Estimates, from a fitted model

If I recall correctly, Gd1.46Sc0.54Se3 has an ML-estimated high-frequency relative permittivity of 9.1.
The ML-estimated high-frequency dielectric constant of Sr3BaSiN4 is of order 5.2.